BaY₁₆Cu₂Se₅ (barium yttrium copper selenide) [Cmc2₁, No. 36] / ML-DFT (r2SCAN) / magnetic moment 0.003 μB per atom
Y6Lu12Al7In7O48 [C2] / ML-DFT (r2SCAN) / magnetic moment 0.000 μB per atom
Na₂MgO₂ (sodium magnesium oxide) [Ibam, No. 72] / ML-r²SCAN+rVV10 / magnetic moment 0.000 μB per atom
VInTe₄ (vanadium indium telluride) [P1, No. 1] / ML-vdW-DF-cx / magnetic moment 0.000 μB per atom